Surrogate-model predictions

Within ML-estimated HSE06, the 1NN complex of a single Be atom replacing Zr with a single S atom replacing O in HfZrO4 (space group Pc) (an ordered alloy) is found to have a neutral-state association energy of 4.35 eV.
Within surrogate hybrid DFT (HSE06), W on B's site next to interstitial vanadium (V, which isn't a vacancy) in h-BN (space group P63/mmc) is found to have a pairing energy (W_B[−] + vanadiumᵢ[0] → (W_B–vanadiumᵢ)[−], positive if bound) of 2.63 eV.
Within ML-predicted HSE06, As at a site normally held by S next to substitutional F on the S site in zinc-blende ZnS is found to have a binding energy (positive if they attract) (As_S(+1) + F_S(+1) → As_S–F_S(+2)) of -0.06 eV.
Within estimated HSE06, N on O's site next to Y on In's site in bixbyite In2O3 (space group Ia-3) is found to have a complex binding energy for total charge +3 of 0.01 eV.
A nearest-neighbor pair of a chlorine atom at an interstitial site and sodium replacing a tin atom in rutile SnO2 (space group P42/mnm) was studied in surrogate HSE06, where its binding energy with pair and constituents neutral equals 4.3 eV.
The S_As-Cl_i pair in zinc-blende GaAs was studied in ML-estimated HSE06, where its Fermi-level-dependent binding energy at the valence band's top equals 0 eV.
Within ML-predicted HSE06, a complex of Y substituting for Ga and the V_N defect at nearest-neighbour separation in wurtzite GaN (space group P63mc) is found to have a binding energy for Y_Ga(0) + v_N(-1) → Y_Ga–v_N(-1) of 0.94 eV.
Within ML-estimated HSE06, the nearest-neighbour pair of a single Co interstitial and the Si_W substitutional defect in bulk 2H-WSe2 is found to have a charge-neutral pair binding energy of 1.56 eV.
Within ML-predicted HSE06, a single Ga atom replacing Si and the H_i defect side by side in beta-Si3N4 is found to have a binding energy (attraction positive) for Ga_Si(-1) + H_i(-1) → Ga_Si–H_i(-2) of -0.46 eV.
Interstitial sodium beside an extra, interstitial chromium atom in alpha-quartz SiO2 (space group P3221) was studied in surrogate HSE06, where its pair binding energy (Cr_i(0) + Na_i(-1) → Cr_i–Na_i(-1)) equals 1.14 eV.
C on N's site next to interstitial Cl in wurtzite AlN (space group P63mc) was studied in ML-HSE06, where its binding energy of the 0 complex equals 1.87 eV.
Substitutional indium on the tin sublattice paired with silicon in place of one tin atom in romarchite (SnO) was studied in estimated HSE06, where its equilibrium binding energy at the conduction band's bottom equals 0.07 eV.